| crystal | functional | remark | electron barrier [eV] |
|---|---|---|---|
| 1L SnSe2 in contact with Pb(110) | ML-r2SCAN+rVV10 with HSE06 band edges | this method failed a lab check | 0.05 |
| 1L MoSi2N4 in contact with As(01-12) | ML-r2SCAN+rVV10 with HSE06 band edges | this method failed a lab check | 0.78 |
| 1L MoSSe (S side down) in contact with Hf(10-10) | ML-r2SCAN+rVV10 with HSE06 band edges | this method failed a lab check | 0.98 |
| 1L ZrSe2 in contact with Os(0001) | ML-r2SCAN+rVV10 with HSE06 band edges | this method failed a lab check | 0.39 |
| 1L WSe2 in contact with NiAl(110) | ML-r2SCAN+rVV10 with HSE06 band edges | this method failed a lab check | 0.75 |
| monolayer GaTe on WSi2(110) | ML-r2SCAN+rVV10 with HSE06 band edges | this method failed a lab check | 0.52 |
| 1L Sb2Te3 in contact with CuZn(110) | ML-r2SCAN+rVV10 with HSE06 band edges | this method failed a lab check | -0.29 |
| 1L Bi2Se3 in contact with Pb(110) | ML-r2SCAN+rVV10 with HSE06 band edges | this method failed a lab check | -0.84 |
| 1L GaSe in contact with Ru(11-20) | ML-r2SCAN+rVV10 with HSE06 band edges | this method failed a lab check | 1.04 |
| monolayer SnO on Sb(01-12) | ML-r2SCAN+rVV10 with HSE06 band edges | this method failed a lab check | 1.90 |
| 1L SnO in contact with Y(0001) | ML-r2SCAN+rVV10 with HSE06 band edges | this method failed a lab check | 1.61 |
| 1L ZrNCl in contact with Td-WTe2 | ML-r2SCAN+rVV10 with HSE06 band edges | this method failed a lab check | 0.21 |
| 1L arsenene in contact with Mg(10-10) | ML-r2SCAN+rVV10 with HSE06 band edges | this method failed a lab check | 0.50 |
| monolayer MoSi2N4 on Cr(110) | ML-r2SCAN+rVV10 with HSE06 band edges | this method failed a lab check | 0.02 |
| monolayer MoS2 on Pt3Sn(111) | ML-r2SCAN+rVV10 with HSE06 band edges | this method failed a lab check | 0.69 |